Machine-learning estimates, not calculations

Crystal	Theory	Remark	Work of interfacial separation [J m⁻²]
I4/mcm CoSn2(110) on I-42d CuInTe2(110)	ML-predicted r2SCAN+rVV10	this method failed a lab check: work of separation	0.76
Ti$_2$AlC(0001) (P6$_3$/mmc) with a Gd$_2$BiO$_2$(001) (I4/mmm) overlayer	ML-predicted r2SCAN+rVV10	-	3.43